Estimates, from a fitted model

# ML-estimated electrical resistivity [μΩ cm]; ML-estimated volume modulus [GPa]
Ir3C | 34.3 353
CsFe₂P₂ | 222 48.5
Ag(NiO)₂ | 30.4 145
Gd₀.₉₈Y₀.₀₂ | 145 37.9
SrNi₂Sb₂ | 37.4 62
CrSiB₂Ir₄ | 113 288
TaLi₂Se₃ | 177 48.2
KFe2P2 | 129 48.8
TbCo₉W₄ | 91 239
Bi₃Te₁₁Re₃ | 488 31.9
CeFe₄Sn₁₂ | 107 82
Er2AlRu | 62 93
Ti2Cr5Te9 | 360 48.7
Nb2Se2P | 145 59
K0.95Ni1.8414Fe0.0186Se2 | 315 37.3
HfFePd | 77 163
FeC | 72 225
Sr₂V₁₀B₆N₃ | 52 195
Re₃Sb₇ | 142 126
SmAl₁₀Co₂ | 22.7 97
Sm₂Cu₅Pt₃ | 23.3 126
ScP₂Ru₂ (space group I4/mmm, #139) | 55 173
KRu₂O₆ | 279 81
GdAs₃ | 167 68
Cr₅As₃ | 268 110
Pd₅GeSi | 36.5 170
GeSb (space group R3̄m, #166) | 34.6 43.5
Tl₀.₉₅Cd₀.₀₅ | 25.7 32.6
ErAl12 | 18.1 78
Gd6FeSb2 | 203 52
La₀.₅₄Lu₀.₄₆As | 158 83
BRh | 34.3 264